These calculated values have been blurred a little, so none is exact

{"formula": "monoclinic HfO2", "case": "single Zr atom replacing Hf and F at a site normally held by O side by side", "xc": "approximate HSE06", "binding energy (positive if they attract) (F_O(0) + Zr_Hf(0) → F_O–Zr_Hf(0)) [eV]": 0.22}
{"formula": "wurtzite GaN", "case": "nearest-neighbor pair of Ge substituting for Ga and C on the Ga site", "xc": "approximate HSE06", "binding energy of the +2 complex [eV]": -0.45}
{"formula": "c-BN", "case": "oxygen atom occupying a nitrogen site paired with a V_B vacancy", "xc": "approximate HSE06", "-1/-2 thermodynamic level (from VBM) [eV]": 2.47}
{"formula": "α-quartz SiO2", "sg": "P3221", "case": "B on Si's site next to interstitial Cu", "xc": "approximate HSE06", "E_B (neutral) [eV]": 6.48}
{"formula": "monoclinic ZrO2", "sg": "P21/c", "case": "C substituting for O beside a C atom occupying an O site", "xc": "approximate HSE06", "remark": "a level of C_O–C_O may be missing", "transition level above valence band (+1/0) [eV]": 3.58}
{"formula": "Si", "case": "mobile interstitial Ru [0], diamond-cubic, unpaired electrons: 2", "xc": "approximate HSE06", "remark": "By the program's test, r2SCAN's top is a crossing of two electronic states, and not a smooth saddle", "hopping barrier for long-range diffusion (in all three dimensions) [eV]": 1.74}
{"formula": "zinc-blende CdTe", "case": "Ga_Cd-P_Te pair", "xc": "approximate HSE06", "neutral binding energy [eV]": 2.5}
{"formula": "4H-SiC", "sg": "P63mc", "case": "nearest-neighbour configuration of one Al atom in place of a host Si atom and substitutional Be on the Si site", "xc": "approximate HSE06", "remark": "Al_Si–Be_Si(+1) may not be converged; at or just beyond a band edge in HSE06", "+1/0 level relative to the VBM [eV]": -0.14}
{"formula": "diamond", "case": "complex of Al in place of one C atom and As replacing a C atom", "xc": "approximate HSE06", "location of ε(+2/+1) above the valence band edge [eV]": 0.67}
{"formula": "bixbyite Sc2O3", "case": "Mg replacing a Sc atom beside substitutional Mg on the Sc sublattice", "xc": "approximate HSE06", "remark": "the host may rearrange around Mg_Sc–Mg_Sc(+1)", "+1/0 charge-state transition energy above the VBM [eV]": 0.52}
{"formula": "β-Si3N4", "case": "one Hf atom in place of a host Si atom and P occupying one Si site side by side", "xc": "approximate HSE06", "energy gain upon Hf_Si(0) + P_Si(-1) → Hf_Si–P_Si(-1) [eV]": 0.77}
{"formula": "rock-salt MgO", "case": "Ga_Mg substitution beside a B atom occupying a Mg site", "xc": "approximate HSE06", "remark": "B_Mg–Ga_Mg(-3) has rearranged away from the named sites; the host may rearrange around B_Mg–Ga_Mg(-3); some electrons of B_Mg–Ga_Mg(-3) may be the host's own; some electrons of B_Mg(-2) may be the host's own", "energy gain upon B_Mg(-2) + Ga_Mg(-1) → B_Mg–Ga_Mg(-3) [eV]": 1.54}
{"formula": "wurtzite AlN", "case": "single Al vacancy in the first coordination shell of the Be_Al substitutional defect", "xc": "approximate HSE06", "remark": "Be_Al–v_Al can rearrange into a lower defect; v_Al can rearrange into a lower defect", "binding energy of the complex formed via Be_Al(0) + v_Al(0) → Be_Al–v_Al(0) [eV]": 0.82}
{"formula": "alpha-Al2O3", "case": "C substituting for O paired with Ti replacing an Al atom", "xc": "approximate HSE06", "remark": "C_O–Ti_Al(+7) may not be converged; the host may rearrange around C_O–Ti_Al(+7); C_O(+6) may not be converged", "stabilization energy of the pair in C_O(+6) + Ti_Al(+1) → C_O–Ti_Al(+7) [eV]": -2.22}
{"formula": "β-Ga2O3", "sg": "C2/m", "case": "Ti on the Ga sublattice as a nearest neighbour of Li substituting for Ga", "xc": "approximate HSE06", "binding energy of the complex formed via Li_Ga(+1) + Ti_Ga(+1) → Li_Ga–Ti_Ga(+2) [eV]": 0.14}
{"formula": "HfSiO4", "sg": "I41/amd", "case": "mobile interstitial W with charge +6, zircon-type", "xc": "approximate r2SCAN", "kinetic barrier to long-range diffusion (along [0 0 1]) [eV]": 1.26}
{"formula": "Ge-I", "case": "Sn substituting for Ge adjacent to an extra F atom between lattice sites", "xc": "approximate HSE06", "stabilization energy of the pair in Sn_Ge(0) + F_i(+1) → Sn_Ge–F_i(+1) [eV]": 0.28}
{"formula": "InGaZnO4", "sg": "P2/m", "case": "Li substituting for Zn adjacent to the Sn-on-In substitution, an ordered alloy", "xc": "approximate HSE06", "neutral complex dissociation energy [eV]": 2.59}
{"formula": "HfZrO4", "sg": "Pc", "case": "Ti-on-Hf substitution directly beside C at a site normally held by O, an ordered alloy", "xc": "approximate HSE06", "remark": "the host may rearrange around C_O–Ti_Hf(+4); the host may rearrange around C_O(+4)", "binding energy (positive if they attract) (C_O(+4) + Ti_Hf(0) → C_O–Ti_Hf(+4)) [eV]": 1.29}
{"formula": "hexagonal La2O3", "case": "vacant O site and Sr substituting for La on neighbouring sites", "xc": "approximate HSE06", "E_B (neutral) [eV]": 4.07}